## CdTi4S8 in C2/m
ML-DFT-r2SCAN results
remark: probably metallic, and in good metals electrons carry most of the heat
κL,min: 0.781 W/m-K

## potassium strontium lead chloride (K2SrPbCl6) in #14
ML-DD-r2SCANH with spin-orbit coupling results
DD-r2SCANH minimum direct gap minus fundamental gap: 0.028 eV